According to ML-r2SCAN+rVV10, 1L-ZrNCl on a NiSi$_{2}$(111) electrode has a unrelaxed work of separation of 0.27 J/m².

At the ML-r2SCAN+rVV10 level, monolayer α-In2Se3 (tetrahedral In down) on Ru(11-20) shows a unrelaxed work of separation of 4.91 J/m².

At the ML-r2SCAN+rVV10 level, 1L-WSi$_{2}$N$_{4}$ on a Hf(10$\bar{1}$0) electrode shows a unrelaxed work of separation of 0.65 J/m².

At the ML-r2SCAN+rVV10 level, 1L-Sb$_{2}$Te$_{3}$ on a 1T-TaSe$_{2}$ electrode shows a unrelaxed work of separation of 0.29 J/m².